Machine-learning estimates, not calculations

Q: What does estimated HSE06 give for the nearest-neighbour pair of the B-on-C substitution and one Be atom in place of a host Si atom in 3C-SiC (remark: shallow levels aren't counted)?
A: The transition level for -1/-2 relative to the VBM is 2.04 eV.

Task: estimate the estimated HSE06 result for the Cu-on-Hf substitution next to Ta on the Hf sublattice in baddeleyite-type HfO2 (remark: shallow levels aren't counted).
Answer: ε(-1/-2) above the valence band maximum 2.88 eV